Estimates, from a fitted model

For each compound: ML-estimated bulk modulus B [GPa]; ML-estimated formation energy [eV/atom]
TmOF [P4/nmm, No. 129] is 140 -4.21
PbB$_{2}$ is 84 0.23
Zr$_{2}$Sm$_{2}$S$_{2}$O$_{5}$ [I4/mmm, No. 139] is 128 -3.43
Ga2HgSe3S is 41.8 -0.64
MoHfC$_{2}$ is 284 -0.66
Fe$_{2}$Lu$_{4}$O$_{9}$ is 158 -3.15
Co$_{2}$Rb$_{3}$Cl$_{9}$ [P6$_{3}$/mmc, No. 194] is 15.4 -1.57
Mn$_{4}$Sr$_{3}$LaO$_{12}$ [Im-3, No. 204] is 165 -2.66
NbZrN$_{4}$ [P6/mmm, No. 191] is 258 -1.03
Mo4Pr2Pd3C3 is 172 -0.36
Rh4SiC4 is 216 -0.02
GaHS$_{2}$ is 32.4 -0.68
Fe$_{2}$Co$_{0.1}$Ru$_{0.9}$Ge is 193 -0.16
Mn$_{2.43}$Fe$_{0.47}$Ca$_{0.12}$Al$_{1.98}$Si$_{2.5}$Ge$_{0.5}$O$_{12}$ is 178 -2.85
RbCaVO4 [Pnma] is 51 -2.79
GeSeSn is 42.6 -0.24
In$_{0.36}$Bi$_{0.64}$SCl is 30.6 -0.81
Al$_{3}$Se is 63 -0.37
Sr$_{0.0008}$Ca$_{0.0092}$Mg$_{0.01}$Mn$_{0.98}$CO$_{3}$ is 111 -1.87
Cu$_{2}$CaF$_{6}$ is 63 -2.68
Ge4Co2CN6 is 131 -0.07
Nb$_{3}$B is 222 -0.38
BaCoTe2O7 is 80 -1.72
Mg$_{0.4}$Co$_{2.6}$O$_{4}$ is 224 -1.52